# A fitted model's guesses for known or invented materials (not simulated directly)

Li2BaV2O7 [P41212] / ML-r2SCAN / electron effective mass m* 16.6 m_0
Zr2CoIrSn2 [Cm] / ML-r2SCAN / electron effective mass m* 2.14 m_0
monoclinic Hg3ZrSe2Br6 [C2/m, No. 12] / ML-r2SCAN / electron effective mass m* 0.81 m_0
monoclinic C12H10Hg [P2_1/c, No. 14] / ML-r2SCAN+rVV10 / electron effective mass m* 1.89 m_0
monoclinic C14Cl14MnN10 [P2_1/c, No. 14] / ML-r2SCAN+rVV10 / electron effective mass m* 11.1 m_0
orthorhombic RbCa2BiO5 [Immm, No. 71] / ML-r2SCAN / electron effective mass m* 0.59 m_0
triclinic C9H10BrNO5S [P-1, No. 2] / ML-r2SCAN+rVV10 / electron effective mass m* 6.9 m_0
monoclinic Rb10Al10As4P6O5 [C2/m, No. 12] / ML-r2SCAN / electron effective mass m* 0.47 m_0
rhombohedral Th2CdZnAs2N2 [R-3m, No. 166] / ML-r2SCAN+rVV10 / electron effective mass m* 0.48 m_0
orthorhombic BaGaH5 [Pnma, No. 62] / ML-r2SCAN / electron effective mass m* 0.80 m_0
tetragonal tin monoselenide (SnSe) [I4/m, No. 87] / ML-r2SCAN+rVV10 / electron effective mass m* 0.36 m_0
trigonal NaTaAgP2O9 [P-3, No. 147] / ML-r2SCAN / electron effective mass m* 3.1 m_0